Surrogate-model predictions

At the ML-estimated r2SCAN+rVV10 level, ZrTe5 (010) on La4O4Se3 (100) (remark: this method failed a lab check: work of separation) shows a W_sep of 0.48 J m⁻².
According to ML-estimated r2SCAN+rVV10, V3Sb (100) on Zr3O (10-11) has a W_sep of 3.48 J m⁻².
At the ML-estimated r2SCAN+rVV10 level, Y3TaO7 (010) on CaGeN2 (001) shows a W_sep of 2.01 J m⁻².
At the ML-estimated r2SCAN+rVV10 level, Ca3GeO (011) on trigonal La2O3 (0001) shows a W_sep of 1.65 J m⁻².
At the ML-estimated r2SCAN+rVV10 level, Ag (110) on monoclinic HfZrO4 (001) [ferroelectric hafnia (100)] (remark: this method failed a lab check: work of separation) shows a W_sep of 0.83 J m⁻².
At the ML-estimated r2SCAN+rVV10 level, Nb (110) on PtCoO2 (01-12) shows a W_sep of 4.09 J m⁻².
At the ML-estimated r2SCAN+rVV10 level, Pd (100) on Ru2Si (100) shows a W_sep of 4.2 J m⁻².
At the ML-estimated r2SCAN+rVV10 level, PbI2 (0001) on Sr3P2O8 (0001) shows a W_sep of 0.22 J m⁻².
According to ML-estimated r2SCAN+rVV10, Cs2SnCl6 (111) on SrO (100) has a W_sep of 0.36 J m⁻².
At the ML-estimated r2SCAN+rVV10 level, Pmc21 AlGaN2(100) [wurtzite (11-20)] on Fm-3m CaSe(100) shows a W_sep of 0.62 J m⁻².
According to ML-estimated r2SCAN+rVV10, P4/mbm Ta3B2(100) on P43212 ZnP2(001) (remark: this method failed a lab check: work of separation) has a W_sep of 2.46 J m⁻².
At the ML-estimated r2SCAN+rVV10 level, LuS (100) on ZrB2 (0001) shows a W_sep of 3.55 J m⁻².
At the ML-estimated r2SCAN+rVV10 level, the interface between Ni (111) and Fe2P-type Pd2Si (10−11) (remark: this method has passed no lab check, and failed one on pairs that react) shows a W_sep of 3.18 J m⁻².
At the ML-estimated r2SCAN+rVV10 level, NiSb2 (010) on LiH (100) (remark: this method failed a lab check: work of separation) shows a W_sep of 0.39 J m⁻².
At the ML-estimated r2SCAN+rVV10 level, WSi2 (001) on K2O (111) (remark: this method failed a lab check: work of separation) shows a W_sep of 0.5 J m⁻².
At the ML-estimated r2SCAN+rVV10 level, MoB (001) on W5Si3 (100) shows a W_sep of 3 J m⁻².
According to ML-estimated r2SCAN+rVV10, Fd-3m SrPd2(111) on P4/mmm FePt(101) has a W_sep of 2.4 J m⁻².
At the ML-estimated r2SCAN+rVV10 level, In(101) on TiSi2(001) (C54 structure) (remark: this method has passed no lab check, and failed one on pairs that react) shows a W_sep of 1.67 J m⁻².
At the ML-estimated r2SCAN+rVV10 level, PbI2 (0001) on Mg2Sn (111) shows a W_sep of 0.35 J m⁻².
At the ML-estimated r2SCAN+rVV10 level, NbRu (101) on NiSb2 (101) shows a W_sep of 2.84 J m⁻².
According to ML-estimated r2SCAN+rVV10, Zr5Al3C (10-10) on Mn5Ge3 (10-10) has a W_sep of 2.77 J m⁻².
According to ML-estimated r2SCAN+rVV10, Co2MnSi (111) on InSe (0001) (P63/mmc) (remark: this method failed a lab check: work of separation) has a W_sep of 1.58 J m⁻².
According to ML-estimated r2SCAN+rVV10, Ta4N5 (001) on SnTe (100) (remark: this method failed a lab check: work of separation) has a W_sep of 1.16 J m⁻².
According to ML-estimated r2SCAN+rVV10, MoC (10-10) on BiScO3 (010) (remark: this method failed a lab check: work of separation) has a W_sep of 1.72 J m⁻².
At the ML-estimated r2SCAN+rVV10 level, Hf5Al3N (10-11) on NiAl (110) shows a W_sep of 3.07 J m⁻².
At the ML-estimated r2SCAN+rVV10 level, Ti2GaC (0001) on MoB (001) shows a W_sep of 5.28 J m⁻².
At the ML-estimated r2SCAN+rVV10 level, YCu5 (10-10) on SiO2 (100) (I-42d) (remark: this method failed a lab check: work of separation) shows a W_sep of 2.86 J m⁻².
According to ML-estimated r2SCAN+rVV10, I4/mmm In(110) on Fm-3m LiCl(100) (remark: this method failed a lab check: work of separation) has a W_sep of 0.27 J m⁻².
At the ML-estimated r2SCAN+rVV10 level, P-3m1 Ge2As2Te5(0001) on P-3m1 Nd2O2S(0001) shows a W_sep of 0.48 J m⁻².
According to ML-estimated r2SCAN+rVV10, Fm-3m Be2C(111) on Pn-3m Cu2O(111) has a W_sep of 1.87 J m⁻².
At the ML-estimated r2SCAN+rVV10 level, Sr (10-11) on Os (0001) shows a W_sep of 2.44 J m⁻².
At the ML-estimated r2SCAN+rVV10 level, LaPb3 (111) on Hf2S (0001) shows a W_sep of 2.8 J m⁻².